Estimates from a network trained on simulations for real and hypothetical materials (not calculations):

When K12Cu3Si8Ag4O27 (Pm) (at 300 K) is calculated with ML-r2SCAN, the phonon thermal conductivity of the isotopically pure crystal is 0.81 W/(m K).

When Ba2SnThS5 (Cmc21) (at 300 K) is calculated with ML-r2SCAN, the phonon thermal conductivity of the isotopically pure crystal is 1.26 W/(m K).